ML estimates for known or invented materials (not first-principles results):

orthorhombic Cu3O5Sr2 (#65), neutral missing copper atom (V_Cu), Cu-rich by ML-r2SCAN meta-GGA → formation energy 1.8 eV
hexagonal BiS2Sc4 (#194), neutral missing sulfur atom (V_S), S-rich by ML-r²SCAN+rVV10 → formation energy 4.8 eV
MgRuB (Pnma), neutral Ru vacancy, Ru-rich by ML-r2SCAN meta-GGA → formation energy 2.4 eV
CaYCuZn (P4mm), neutral Ca vacancy, Ca-rich by ML-r2SCAN meta-GGA → formation energy 1.7 eV